According to ML-r2SCAN, the AlGaSb2(110)/HfW2 interface has an interface energy of 0.81 J/m².